double-layer CoCl2 / ML-r²SCAN+rVV10 (remark: this method failed a lab check) / W_sep: 0.207 J/m2